Estimates, from a fitted model

# ML-estimated band gap E_g [eV]; ML-estimated Debye temperature [K]; ML-estimated formation enthalpy [eV/atom]; ML-estimated melting point [K]; ML-estimated total thermal conductivity [W/(m K)]
P-1 PBr<sub>4.9</sub>F<sub>0.1</sub> = 2.79 116 -0.42 301 0.75
diboron triselenide (Pnma) = 2.30 202 -0.22 744 8
SbPIr = 0.92 393 -0.57 1687 17
Si<sub>0.3</sub>Sn<sub>0.7</sub> = 0.47 260 0.04 691 7.0
Rb<sub>2</sub>CaP<sub>2</sub>O<sub>7</sub> = 7.25 379 -2.8 1369 1.4
K<sub>0.4</sub>Na<sub>5.6</sub>Be<sub>8</sub>O<sub>11</sub> = 5.40 604 -2.5 1391 3.2
Tl<sub>6</sub>SeBr<sub>4</sub> = 1.94 104 -0.74 687 0.32
CrCl<sub>0.9</sub>Br<sub>2.1</sub> = 1.74 188 -1.2 777 1.5
EuInO<sub>3</sub> = 3.16 405 -2.7 2117 6.7
Tb<sub>4.8</sub>Y<sub>0.2</sub>AgS<sub>8</sub> = 2.26 277 -2.1 1754 1.3
Tl<sub>3</sub>SbS<sub>1.6</sub>As<sub>2.4</sub> = 0.94 127 -0.19 677 0.45
Ru<sub>0.4</sub>Co<sub>0.6</sub>O<sub>2</sub> = 0.26 561 -1.1 1470 13
Sb<sub>4</sub>Ag<sub>2</sub>Se<sub>7</sub> = 0.90 158 -0.23 793 0.47
Al<sub>0.96</sub>CuFe<sub>0.04</sub>S<sub>2</sub> = 3.03 376 -1.0 1549 4.0
CsDyMnTe3 = 1.55 144 -1.2 1385 0.75
F-43m GaAs0.47Sb0.53 = 0.77 298 -0.30 1128 13
Ca<sub>0.6</sub>Mg<sub>0.4</sub>Te = 3.10 243 -1.5 1612 1.9
InCd<sub>4</sub>As<sub>1.42</sub>Br<sub>4.58</sub> = 2.24 153 -0.73 827 0.66
In<sub>0.3</sub>Al<sub>0.8</sub>As<sub>0.7</sub>P<sub>0.2</sub> = 1.88 332 -0.51 1433 4.9
BaHgGeO<sub>4</sub> = 3.27 248 -2.0 1356 1.6
Ni2Te3Se8 = 0.76 193 -0.17 756 1.8
Zn<sub>0.94</sub>Ga<sub>0.06</sub>Se = 2.58 274 -0.8 1639 7.4
CuB2S4 = 1.55 428 -0.51 1080 5.7
TlIn<sub>5</sub>S<sub>8</sub> = 2.01 221 -0.72 1191 1.0